# ML estimates for materials that may not exist (not simulated directly)

Calculations on NaCa2ScO4 in P-42m with ML-HSE06 yield an estimated electronic band gap of 5.08 eV.
Calculations on triclinic GdLuScAlO6 in P-1 with ML-HSE06 yield an estimated electronic band gap of 6.55 eV.
With ML-HSE06, we obtain for monoclinic cesium sodium silver sulfide (CsNaAgS4) in P21/m an estimated electronic band gap of 0.04 eV.
With ML-HSE06, we obtain for orthorhombic calcium barium titanium oxide (Ca3Ba21Ti4O32) in Cmmm an estimated electronic band gap of 3.46 eV.
Calculations on RbH2I3O9 in P1 with ML-HSE06+D3 yield an estimated electronic band gap of 4.80 eV.
With ML-HSE06, we obtain for monoclinic Y2Mg3ONSe3Cl in P21/m an estimated electronic band gap of 2.98 eV.
With ML-HSE06, we obtain for monoclinic Ti3AgPO7 in C2/c an estimated electronic band gap of 1.56 eV.
Calculations on Mg2TeS4 in Fdd2 with ML-HSE06+D3 yield an estimated electronic band gap of 1.74 eV.
With ML-HSE06, we obtain for monoclinic strontium cadmium oxide (Sr2CdO3) in C2/c an estimated electronic band gap of 3.21 eV.
With ML-HSE06, we obtain for tetragonal Zr3GeO8 in I-42m an estimated electronic band gap of 5.77 eV.
Calculations on trigonal ZrFe2(TaO4)2(OH)2 in P3 with ML-HSE06 yield an estimated electronic band gap of 2.89 eV.
Calculations on monoclinic Ti2SSe3 in C2/m with ML-HSE06 yield an estimated electronic band gap of 0.08 eV.
With ML-HSE06, we obtain for hexagonal Ti-Co-Sn compound Ti5CoSn3 in P63/mcm an estimated electronic band gap of 0.00 eV.
With ML-HSE06, we obtain for hexagonal yttrium zirconium oxide (YZrO4) in P63/m an estimated electronic band gap of 3.22 eV.
With ML-HSE06+D3, we obtain for orthorhombic SbGa31N32 in Imm2 an estimated electronic band gap of 1.09 eV.
Calculations on triclinic Mg3Bi4(PO4)6 in P-1 with ML-HSE06 yield an estimated electronic band gap of 5.46 eV.
With ML-DD-RSH-CAM with spin-orbit coupling, we obtain for monoclinic KNaSnTeO6 in C2/m an estimated electronic band gap of 6.42 eV.
Calculations on trigonal ErTaTeO6 in P-31c with ML-HSE06 (remark: 4f levels left out) yield an estimated electronic band gap of 3.20 eV.
Calculations on Cr4TiTe8 in P-3m1 with ML-HSE06 yield an estimated electronic band gap of 0.00 eV.
With ML-HSE06, we obtain for MgBeTeS in Pmmm an estimated electronic band gap of 2.50 eV.
Calculations on monoclinic K3As2S4 in C2/c with ML-HSE06 yield an estimated electronic band gap of 2.16 eV.
With ML-DD-r2SCANH with spin-orbit coupling, we obtain for orthorhombic CuBe2P2N5 in C2221 an estimated electronic band gap of 4.25 eV.
With ML-evGW0, we obtain for monoclinic BiAsTe3 in C2/m an estimated electronic band gap of 0.66 eV.
Calculations on KLiMg4In2Te8 in P-42m with ML-HSE06 yield an estimated electronic band gap of 2.19 eV.